Neural-network predictions for possibly hypothetical materials (not calculations):

formula	functional	remark	conduction-band edge of the insulator above that of the semiconductor [eV]
Hf₀.₇Nb₀.₃O₂.₁₅/GaN insulator-semiconductor interface	ML-r²SCAN with hybrid band edges	a learned potential made the glass; this method failed a lab check	1.22